largely disordered AgAl on amorphous ZrO2 by ML-DFT (r2SCAN) (remark: a learned potential made the glass; this method failed a lab check) → gate electrode EWF 3.62 eV
a-Al2O3–crystalline HfWN2 interface, with 4.5 interfacial O atoms per nm² by ML-DFT (r2SCAN) (remark: a learned potential made the glass; this method failed a lab check) → gate electrode EWF 4.67 eV
a-Al2O3–GaAl interface by ML-DFT (r2SCAN) (remark: a learned potential made the glass; this method failed a lab check) → gate electrode EWF 3.80 eV
a-ZrO2–crystalline ZrC interface by ML-DFT (r2SCAN) (remark: a learned potential made the glass; this method failed a lab check) → gate electrode EWF 4.39 eV